Ba3LaMg9Al23 (P21/m), (101) surface by ML-r²SCAN => work function φ 3.53 eV
amorphous Mo55C31Cu14 by ML-r²SCAN (remark: a learned potential made the glass) => formation energy 0.22 eV/atom
film of cubic ScN (100) on cubic ZnTe (110) by ML-r²SCAN+rVV10 with HSE06 band edges => valence band step from ZnTe to ScN -0.09 eV
amorphous As52Ge17Se31 by ML-r²SCAN+rVV10 (remark: a learned potential made the glass) => formation energy 0.00 eV/atom
a-(Ti0.79Si0.21)O2 by ML-r²SCAN with HSE06's shift (remark: a learned potential made the glass; this method failed a lab check) => predicted Tauc-plot optical bandgap 4.16 eV
Al0.9375In0.0625Sb/InP (substrate: InP(001)) by ML-HSE06 + spin-orbit coupling (remark: this method failed a lab check) => valence band step from InP to In0.0625Al0.9375Sb 0.96 eV
orthorhombic CrNbAs (Pnma) by ML-r²SCAN => K0 146 GPa
trigonal TaWSiC (P-3m1) by ML-r²SCAN => predicted bandgap 0.00 eV
trigonal TiTe2 (0001)/hexagonal MnTe (0001) interface, coincidence cell 3 by ML-r²SCAN+rVV10 with HSE06 band edges (remark: this method failed a lab check) => electron injection barrier 0.50 eV
CaCu2Si (Pnma) by ML-r²SCAN => K0 83 GPa
AlSb0.0625As0.9375/Zn0.875Mg0.125S0.5Se0.5 (substrate: MgS(001)) by ML-HSE06 + spin-orbit coupling (remark: this method failed a lab check) => valence band step from Zn0.875Mg0.125S0.5Se0.5 to AlAs0.9375Sb0.0625 1.06 eV
amorphous Sm63Si30Sr7 oxynitride with 8% N by an ML model of a learned potential => mass density (ρ) 5.18 g/cc
cubic La3SiPd12 (Im-3m), (110) facet by ML-r²SCAN => E_surf 1.36 J/m^2
trigonal Y3PS2 (P-3m1) by ML-r²SCAN+rVV10 => predicted bandgap 0.00 eV
rhombohedral Mg4Zn2Hg4Te5Se5 (R3m) by ML-r²SCAN => predicted bandgap 0.45 eV
monoclinic Ca3MgSn2O8 (C2/c), neutral vacancy on the Mg sublattice (VMg), Mg-rich by ML-r²SCAN+rVV10 => ΔEf 9.62 eV